Estimates for ideal, clean interfaces

Formula & Functional & Remark & W$_{sep}$ [J/m²] \\
\hline
I4/mmm In(001) on Fm-3m Rb2O(110) & ML-estimated r2SCAN+rVV10 & this method failed a lab check: work of separation & 1.1 \\
Pm-3n V$_3$Sn (100) grown on P6$_3$/mmc beryllium (0001) & ML-estimated r2SCAN+rVV10 & - & 2.9 \\
Pm-3m ZrRu (110) grown on I4/mmm hafnium dihydride (101) & ML-estimated r2SCAN+rVV10 & - & 2.9 \\
P63/mcm Zr5Si3(10-10) on Pm-3m SrTl(100) & ML-estimated r2SCAN+rVV10 & - & 2.4 \\